Estimates, from a fitted model

Sample: Ba<sub>0.32</sub>Sr<sub>0.68</sub>TiO<sub>3</sub>. Known ML-estimated band gap: 3.3 eV.

The ML-estimated band-gap energy of LaO3 at room temperature is 6.8 electronvolts.

Summary
Co<sub>2.81</sub>Ni<sub>0.19</sub>O<sub>4</sub>
ML-estimated band gap: 0.68 electron volts

material=KGaS<sub>1.1</sub>Se<sub>0.9</sub>, property=ML-estimated band gap, value=3.1 eV